YCu5 on Si(111), with segregated Ga | ML-r²SCAN with HSE06 band edges (remark: this method failed a lab check) | p-type Schottky barrier 0.7 eV
PF3 (space group R-3c), P_i defect, under the most favorable growth conditions for the defect | ML-r²SCAN with HSE06 band edges (remark: further charges may be stable) | defect formation energy at the valence band maximum (q = +1) 1.5 eV